Surrogate-model predictions

With ML-predicted HSE06, we obtain for P migration by the interstitial mechanism in TiO2 (space group I41/amd) (anatase, charge +3) a hopping barrier for long-range diffusion of 1.77 eV. Calculations on a complex of a lanthanum atom occupying an aluminum site and tungsten substituting for aluminum in θ-Al2O3 (space group C2/m) with ML-predicted HSE06 (remark: shallow levels aren't counted) yield a +2/+1 thermodynamic level (from VBM) of 2.77 eV. Calculations on the Mg_Si substitutional defect in the first coordination shell of the Si monovacancy in low quartz (SiO2) with ML-estimated HSE06 (remark: shallow levels aren't counted) yield a thermodynamic charge transition level (-4/-5) from the valence band of 6.52 eV. Calculations on Au on Si's site next to interstitial C in 4H-SiC with estimated HSE06 (remark: shallow levels aren't counted) yield a transition level above valence band (0/-1) of 1.67 eV. With ML-HSE06, we obtain for the nearest-neighbour pair of the K_Zr substitutional defect and a single Ti atom replacing Zr in monoclinic ZrO2 a charge-neutral pair binding energy of 0.98 eV. Calculations on substitutional Ta on the Hf sublattice beside a Se atom occupying an O site in monoclinic HfO2 with surrogate HSE06 yield a binding energy at E_F = mid-gap of 0.22 eV. Calculations on a N_i interstitial beside a Li atom occupying a Ga site in hexagonal GaN with surrogate HSE06 (remark: shallow levels aren't counted) yield a +2/+1 transition level relative to the CBM (downward) of 2.63 eV. Calculations on a complex of Ta at a Zn site and Ta replacing a Zn atom in wurtzite ZnO (space group P63mc) with surrogate HSE06 yield a charge-conserving binding energy for Ta_Zn(+2) + Ta_Zn(+3) → Ta_Zn–Ta_Zn(+5) of -2.23 eV.